## Ag₅BaP₁₂ (Cmm2)
ML-r²SCAN+rVV10 results
estimated bandgap energy: 0.00 eV

## non-crystalline Si–B–Sn–Ge–O (26.8 at.% Si, 3.4 at.% B, 2.7 at.% Sn, 1 at.% Ge and 66.1 at.% O)
ML-r²SCAN+rVV10 results
remark: a learned potential made the glass
density (d): 2.54 g cm⁻³

## Cu₃S₂Tl (C2/m), (001) face
ML-r²SCAN results
VBM depth below vacuum: 3.44 eV

## HgLiPb₂ (Cmmm)
ML-r²SCAN results
bulk modulus K: 36.6 GPa

## BCCo₃Ta (P6/mmm)
ML-r²SCAN results
estimated bandgap energy: 0.00 eV

## Bi-II, dilute Zr dopant
ML-r²SCAN+rVV10 results
ΔH_sol (elemental solute reference): 0.25 eV

## GaHfO₅Sc (Pnma)
ML-DD-RSH-CAM with spin-orbit coupling results
estimated bandgap energy: 7.02 eV

## tetragonal CrO₂ (110) deposited on tetragonal InGaAs₂ (001) [zincblende (100)]
ML-r²SCAN+rVV10 results
remark: this method failed a lab check
work of interfacial separation: 1.33 J/m2

## Na2CoF4 (Pbam), (100) surface, from the bulk band edges
ML-r²SCAN+U results
VBM depth below vacuum: 5.86 eV

## amorphous Sb8Al12Se80
ML-r²SCAN+D3 results
remark: a learned potential made the glass
ΔE_f: -0.18 eV per atom

## C₂₀H₃₆N₂O₄ (P-1), (001) face, from the bulk band edges
ML-HSE06 results
VBM depth below vacuum: 5.47 eV

## non-crystalline Si–Y–Ta–O (23.3 at.% Si, 8.2 at.% Y, 2.7 at.% Ta and 65.8 at.% O)
ML-r²SCAN results
remark: a learned potential made the glass
ΔE_f: -3.11 eV per atom

## Al₃C₂Rh (P6₃/mmc)
ML-r²SCAN results
bulk modulus K: 179 GPa

## AuCa₄Pd₃ (Pmm2)
ML-r²SCAN results
bulk modulus K: 53 GPa

## LaS₃Y₂ (P-3m1)
ML-r²SCAN results
estimated bandgap energy: 0.00 eV

## CaLaSe₂ (I4₁/amd)
ML-r²SCAN results
ΔE_f: -2.25 eV per atom